titanium disulfide/ML tin selenide was studied in ML-r2SCAN+rVV10 with HSE06 band edges (remark: this method failed a lab check), where its Schottky barrier height for electrons equals 1.56 eV.